Machine-learning estimates for possibly hypothetical materials.

According to ML-HSE06, Rb3CdGe6N7O8 in P63 has a predicted SOC-corrected band gap of 4.0 eV.